According to ML-r²SCAN+rVV10 with HSE06 band edges, the hexagonal HfB2(11-20)/tetragonal AcOBr(001) interface (remark: this method failed a lab check) has a Schottky barrier Φn of 1.46 eV.